# Approximate values from a learned model (not calculations)

Calculations on a neutral N monovacancy (V<sub>N</sub>) in Sr<sub>2</sub>MgBN<sub>3</sub> (space group No. 123) (N-rich chemical potentials) with ML-r2SCAN yield a ΔE<sub>f</sub> of 2.77 eV.
Calculations on antisite S on the Zn sublattice (S<sub>Zn</sub>) in Al<sub>6</sub>Zn<sub>2</sub>HgAs<sub>2</sub>P<sub>4</sub>S<sub>3</sub> (space group No. 156) with ML-r2SCAN with HSE06 band edges (remark: further charges may be stable) yield an E(0/-) - E<sub>VBM</sub> of 1.09 eV.
With ML-r2SCAN, we obtain for Ca<sub>3</sub>Be<sub>12</sub>Fe<sub>3</sub>P<sub>3</sub>Pd<sub>2</sub>(11-20) (space group No. 146) an E<sub>vac</sub> − E<sub>F</sub> of 3.52 eV.
With ML-HSE06, we obtain for Sm<sub>2</sub>CoMnO<sub>6</sub> (space group No. 14) an electronic part of the relative permittivity (ε<sub>el</sub>) of 5.56.
With ML-r2SCAN+rVV10, we obtain for amorphous P47Al38Si15 oxide (remark: a learned potential made the glass) a formation energy per atom (E<sub>form</sub>) of -2.77 eV atom⁻¹.
With ML-r2SCAN+rVV10 with HSE06 band edges, we obtain for tungsten monoboride (001) on top of magnesium germanium nitride (010) (remark: this method failed a lab check) a Schottky barrier height for electrons of 1.64 eV.
With ML-HSE06, we obtain for Zr<sub>2</sub>AlSi<sub>3</sub>Tc<sub>2</sub>Ge (space group No. 187) an estimated E<sub>gap</sub> of 0.00 eV.
Calculations on Ti<sub>3</sub>Ni on a-HfO<sub>2</sub>, with 4.5 O/nm² at the interface with ML-r2SCAN (remark: a learned potential made the glass) yield a work per unit area to separate the interface without relaxation of 3.86 J m⁻².
With ML-r2SCAN+rVV10, we obtain for BaSrCd2O2S2 (space group P3m1) a bulk modulus B of 62 GPa.
Calculations on the interface between dicobalt phosphide and 4H-SiC(0001) with ML-r2SCAN with HSE06 band edges (remark: this method failed a lab check) yield a Schottky barrier height for electrons of 1.31 eV.
Calculations on O-site N (N<sub>O</sub>) in Y<sub>3</sub>AuO<sub>6</sub> (space group No. 148) with ML-HSE06 (remark: further charges may be stable) yield an E(0/-) - E<sub>VBM</sub> of 1.90 eV.
With ML-r2SCAN+rVV10, we obtain for Co<sub>3</sub>CuC(100) (space group No. 221) a specific surface energy of 2.37 J m⁻².